Estimated by a model fitted to DFT

| Formula | Symmetry | Case | Method | Remark | Result |
|---|---|---|---|---|---|
| GaN | - | W<sub>Ga</sub>–Y<sub>Ga</sub> pair | ML-estimated HSE06 | shallow levels aren't counted | ε(+1/+2) − E<sub>v</sub> 1.88 eV |
| Si | - | Pd<sub>Si</sub>–Co<sub>i</sub> pair | ML-estimated HSE06 | shallow levels aren't counted | ε(−1/0) − E<sub>v</sub> 0.89 eV |
| 4H-SiC | - | defect pair of Te incorporated on the C sublattice and vanadium incorporated on the Si sublattice | surrogate HSE06 | shallow levels aren't counted | ε(+1/+2) − E<sub>v</sub> 1.01 eV |
| theta-Al<sub>2</sub>O<sub>3</sub> | - | Re<sub>Al</sub>–Ni<sub>i</sub> pair | ML-estimated HSE06 | shallow levels aren't counted | ε(+2/+3) − E<sub>v</sub> 1.36 eV |
| monoclinic HfO<sub>2</sub> | P2<sub>1</sub>/c, No. 14 | Br<sub>O</sub>–Ta<sub>Hf</sub> pair | ML-predicted HSE06 | shallow levels aren't counted | ε(0/+1) − E<sub>v</sub> 4.64 eV |
| alpha-quartz SiO<sub>2</sub> | P3<sub>2</sub>21, No. 154 | Ag<sub>Si</sub>–H<sub>i</sub> pair | ML-predicted HSE06 | shallow levels aren't counted | ε(0/+1) − E<sub>v</sub> 0.73 eV |
| β-Ga2O3 | C2/m | P on Ga's site next to Ta on Ga's site | estimated HSE06 | shallow levels aren't counted | ε(+1/+2) − E<sub>v</sub> 3.5 eV |
| InGaZnO<sub>4</sub> | P2/m, No. 10 | Si<sub>Ga</sub>–Sn<sub>Zn</sub> pair, an ordered alloy | estimated HSE06 | shallow levels aren't counted | ε(+2/+3) − E<sub>v</sub> 2.71 eV |
| monoclinic ZrO<sub>2</sub> | P2<sub>1</sub>/c, No. 14 | Al<sub>Zr</sub>–Ga<sub>O</sub> pair | ML-predicted HSE06 | shallow levels aren't counted | ε(−2/−1) − E<sub>v</sub> 3.67 eV |
| cubic Y<sub>2</sub>O<sub>3</sub> | - | Cl<sub>O</sub>–Cu<sub>i</sub> pair | ML-predicted HSE06 | shallow levels aren't counted | ε(+2/+3) − E<sub>v</sub> 1.7 eV |
| AlN | - | Se<sub>N</sub>–Va<sub>N</sub> pair | ML-HSE06 | shallow levels aren't counted | ε(+3/+4) − E<sub>v</sub> 0.42 eV |
| beta-Si<sub>3</sub>N<sub>4</sub> | - | Va<sub>Si</sub>–Fe<sub>i</sub> pair | ML-predicted HSE06 | shallow levels aren't counted | ε(−3/−2) − E<sub>v</sub> 3.92 eV |